Wherever a method is named below, the value is a machine-learned estimate of what it would give, not a calculation or measurement. Some random noise has been added.

As for Mo-ended rhombohedral MoB2-structured MoB₂(0001) coated with Bi(0001), with 2.14 ML of boron at the boundary (remark: this method has passed no lab check, and failed one on pairs that react), the work of adhesion (energy per area to part the interface into relaxed surfaces, leaving the impurity where the energy is lower) with surrogate r2SCAN+rVV10 comes out at 1.5 J/m^2.
When Ce(001)/Zr-ended aluminium diboride-structured ZrB₂(0001) with hydrogen at 0.30 monolayer coverage between film and substrate (remark: not checked against measurements) is treated with surrogate r²SCAN, the relaxed separation energy per unit area is 2.1 J/m^2.
In the case of Ni(001) bonded to delafossite-structured PtCoO₂(01-12) with fluorine at 7.2 atoms per nm² in between (remark: this method has passed no lab check, and failed one on pairs that react), the relaxed interfacial work of separation from surrogate r2SCAN+rVV10 is 1.1 J/m^2.
The surrogate r²SCAN data give the work of separation (relaxed separated slabs minus the joined interface, per unit area, with the impurity on its preferred side) for a film of Pd(111) on anti-CdI2-structured Ta₂C(01-12) with fluorine at an areal density of 12.1 nm^-2 at the interface (remark: not checked against measurements) as about 0.1 J/m^2.
The value we adopt for the surrogate r²SCAN interfacial work of separation (both surfaces relaxed, impurity retained by the one that binds it more strongly) of the NiAl(110)/C40-structured VSi₂(11-21) stack with an amount of chromium equivalent to 0.40 ML between the layers (remark: not checked against measurements) is about 3.0 J/m^2.
This section concerns the interface between Au(001) and GeO₂(100) (rutile type) containing oxygen at a coverage of 1.11 ML (remark: this method failed a lab check: a work of adhesion's change between two substrates), whose relaxed work of separation (cost per unit area of detaching the film, with the impurity on the more favourable face) in surrogate r2SCAN+rVV10 is 0.2 J/m^2.
The surrogate r2SCAN+rVV10 interfacial work of separation (both surfaces relaxed, impurity retained by the one that binds it more strongly) for the Sb(0001)/Mo-ended cubic perovskite-structured SrMoO₃(001) boundary decorated with fluorine at a coverage of 0.86 ML (remark: this method has passed no lab check, and failed one on pairs that react) is 0.3 J/m^2.
According to surrogate r2SCAN+rVV10, the relaxed film-substrate work of separation for Pd(001) bonded to tungsten carbide-structured MoC(10-10) with oxygen impurities at 9.5e14 cm⁻² in between (remark: this method has passed no lab check, and failed one on pairs that react) equals 1.3 J/m^2.
This section concerns a layer of Rh(111) on a substrate of rock salt-structured MgO(110) with 4.0 atoms/nm² of nitrogen sandwiched between them (remark: this method failed a lab check: a work of adhesion's change between two substrates), whose relaxed separation energy per unit area in surrogate r2SCAN+rVV10 is about 1.5 J/m^2.
Question: For Au(001) deposited over aluminum impurities at 4.9e14 cm⁻² on SiO₂(101) (α-cristobalite type) (remark: not checked against measurements), what is the interfacial work of separation in surrogate r²SCAN? Answer: 0.12 J/m^2.
The surrogate r²SCAN number for the relaxed interfacial work of separation of the interface between Ru(0001) and andalusite-structured Al₂SiO₅(001) containing 4.1e14 carbon atoms per square centimetre (remark: not checked against measurements) is 0.6 J/m^2.
Note on a layer of Mo(110) on a substrate of TaN-ended ε-Fe2N-structured Ta₂N(10-11) with 3.5e14 atoms/cm² of silicon sandwiched between them (remark: not checked against measurements): relaxed work of separation with surrogate r²SCAN is 2.6 J/m^2.
At the surrogate r²SCAN level, the relaxed adhesion energy (work per area to split the interface, minimized over which surface keeps the impurity) for Co(0001) deposited over 13.3 atoms/nm² of manganese on Sn-ended orthorhombic perovskite-structured SrSnO₃(010) (remark: not checked against measurements) is 3.2 J/m^2.
The separation energy per unit area (after relaxation, impurity kept on the side that minimizes the energy) for B-type pentoxide-structured Ta₂O₅(111) covered first with oxygen at a coverage of 0.56 ML and then with Cr(110) (remark: this method failed a lab check: a work of adhesion's change between two substrates), according to surrogate r2SCAN+rVV10, is 1.0 J/m^2.
Based on surrogate r²SCAN, the work of separation (relaxed, with the impurity staying on whichever surface gives the lower energy) for Tl(0001)/rock salt-structured KBr(001) with manganese at 9.4 atoms per nm² between film and substrate (remark: not checked against measurements) is estimated at 0.1 J/m^2.
